Estimates for ideal, clean interfaces

Q: What does estimated r2SCAN+rVV10 give for I4/mmm Sr4P2O(110) on R3m InSe(0001)?
A: The work of separation is 0.4 J/m².

Task: estimate the estimated r2SCAN+rVV10 result for P63/mmc Tl(0001) on Cmcm SrSn(001).
Answer: work of separation 0.9 J/m²

Task: estimate the estimated r2SCAN+rVV10 result for YNi2(100) deposited on monoclinic HfZrO4(001) [ferroelectric hafnia (100)] (remark: this method failed a lab check: work of separation).
Answer: work of separation 2.5 J/m²

Task: estimate the estimated r2SCAN+rVV10 result for P6/mmm ThNi2(0001) on Im-3m Nb(111).
Answer: work of separation 4.2 J/m²